## TaSe2 contact to 1L MoSe2
ML-r2SCAN+rVV10 with HSE06 band edges results
remark: this method failed a lab check
electron barrier: 1.6 eV

## (111)-oriented Hf6C9N6O13 surface in I422
ML-r2SCAN results
surface energy: 0.9 J/m2

## (110)-oriented TiMnFeSn surface in F-43m
ML-r2SCAN results
surface energy: 1.3 J/m2

## defect chalcopyrite zinc aluminum telluride, Y dopant on an Al site (YAl)
ML-DD-RSH-CAM results
remark: further charges may be stable
transition level above valence band (+1/0): 0.2 eV

## TaTe2 bilayer
ML-r2SCAN+rVV10 results
remark: this method failed a lab check
work of separation: 0.41 J/m²

## Tb2Cu(SO4)2(OH)4 in P2_1/c, T/K = 300
ML-r2SCAN results
isotopically pure lattice thermal conductivity: 2.2 W/(m K)

## ordered Hg0.25Cd0.75Te in P-4m2, Li dopant on a Hg site (LiHg), under the most favorable growth conditions for the defect
ML-r2SCAN+rVV10 with HSE06 band edges results
remark: further charges may be stable
formation energy with Fermi level in mid gap: 0.2 eV

## monocalcium silicate (CaSiO3) in C2/c, C dopant on an O site (CO), under the most favorable growth conditions for the defect
ML-r2SCAN with HSE06 band edges results
remark: further charges may be stable
formation energy with Fermi level in mid gap: 3.9 eV

## Ni4B3/GaSb(001) interface
ML-r2SCAN results
interface energy: 1.0 J/m²

## Ir(111) contact to 1L ZrNCl
ML-r2SCAN+rVV10 results
unrelaxed work of separation: 0.4 J/m²

## Nd8Mg7O19 in C2/c
ML-r2SCAN results
mean electron effective mass: 1.3 m_e

## sodium aluminum tetrafluoride (NaAlF4) in C2/c
ML-r2SCAN results
formation energy: -3.6 eV/atom